compound  symmetry  functional  Abbe coefficient
Cs2Ca3Br8  #12  ML-r2SCAN+rVV10 shifted to the HSE06 gap  37.0
Mo14H12Cl12I2N2  #2  ML-r2SCAN+rVV10 shifted to the HSE06 gap  9.5
KBaLaBr6  #163  ML-r2SCAN shifted to the HSE06 gap with spin–orbit coupling  35.8
Ba6V3SbO16  #160  ML-r2SCAN shifted to the HSE06 gap  33.6